# Machine-learning estimates for known or invented materials (not calculations)

Mg3Ir4Hg2H in Fmm2 | ML-r2SCAN | cohesive energy: 3.80 eV/atom
Sr3Sn6Te6Mo4 in No. 119 | ML-r2SCAN+rVV10 | cohesive energy: 4.01 eV/atom
Sn2ZrSe6 in No. 139 | ML-r2SCAN+rVV10 | cohesive energy: 3.88 eV/atom
TaBaRbO4 in No. 62 | ML-r2SCAN | cohesive energy: 6.07 eV/atom
V4W5Mn4 in C2/m | ML-r2SCAN | cohesive energy: 5.56 eV/atom
ZrCa6O8 in No. 225 | ML-r2SCAN | cohesive energy: 6.08 eV/atom
Co2Ca6BCl6O9 in No. 88 | ML-r2SCAN | cohesive energy: 5.06 eV/atom
RuPdAg2F8 in No. 2 | ML-r2SCAN | cohesive energy: 3.49 eV/atom